Estimates, from a fitted model

Columns: ML-estimated thermal conductivity [W/(m K)]; ML-estimated Debye temperature Θ_D [K]; ML-estimated formation enthalpy [eV/atom]; ML-estimated linear thermal expansivity [ppm/K]
Ti0.75Hf0.25O2: 3.07 567 -3.4 7.3
As2BaGe: 2.42 214 -0.68 11.8
K2PdRb3Sb3Se8: 0.63 150 -0.8 28.7
Mg2C0.4Si0.6: 5.2 642 -0.17 11.8
ISe4Zr3: 3.99 223 -1.5 14.1
In3La0.06Y12.94O24: 5.4 460 -3.5 9.1
As3K6Yb2: 1.15 168 -0.70 31.9
Bi2S5Ti [Cmc2_1]: 0.79 221 -0.75 14.5
CrSnTe3: 1.20 181 -0.31 12.7
Al4Se3: 2.00 316 -0.70 12.8
Ca0.11Mg0.89O: 10.2 852 -3.1 11.8
Sc3Cu3P4S15: 2.20 274 -0.9 11.8
Mg2Bi2Te5: 0.97 187 -0.50 16.3
Y0.12Lu0.88LiF4: 3.98 364 -4.0 14.2
Ag3BiSe4: 0.70 146 -0.18 19.4
GeNiSb [F-43m]: 27.4 315 -0.23 12.7